Estimates for ideal, clean interfaces

crystal  theory  remark  interface separation energy [J m-2]
NbSi₂ (101̄1) [P6₂22] grown on Ta₂Te₃ (201̄) [C2/m]  ML-estimated r2SCAN+rVV10  -  0.82
Zr₅Al₃C (101̄0) [P6₃/mcm] grown on ZrOS (110) [P2₁3]  ML-estimated r2SCAN+rVV10  this method failed a lab check: work of separation  2.12
V (110) [Im3̄m] grown on Cs (111) [Im3̄m]  ML-estimated r2SCAN+rVV10  -  0.72
VH₂ (111) [Fm3̄m] grown on MgTe (101̄0) [P6₃mc]  ML-estimated r2SCAN+rVV10  this method failed a lab check: work of separation  0.54
P4/mmm CuAu(101) on R-3c Ti2O3(11-20)  ML-estimated r2SCAN+rVV10  -  1.87
SrBiO₃ (010) [P2₁/c] grown on LaYO₃ (001) [Pnma]  ML-estimated r2SCAN+rVV10  -  1.78
Pm-3m ScRh3(111) on P63/mmc Hf(10-11)  ML-estimated r2SCAN+rVV10  -  4.84
CoGe (001) [C2/m] grown on TiIr₃ (100) [Pm3̄m]  ML-estimated r2SCAN+rVV10  -  4.87
R-3m MgCN2(01-12) on P42/nmc ZrO2(001)  ML-estimated r2SCAN+rVV10  -  0.95
Fm-3m Cu(110) on Fm-3m NaCl(110)  ML-estimated r2SCAN+rVV10  this method failed a lab check: work of separation  0.59
Hf₂Si (211) [I4/mcm] grown on RuAl (100) [Pm3̄m]  ML-estimated r2SCAN+rVV10  -  5.94
InF₃ (101̄4) [R3̄c] grown on MgNb₂O₆ (110) [Pbcn]  ML-estimated r2SCAN+rVV10  -  1.48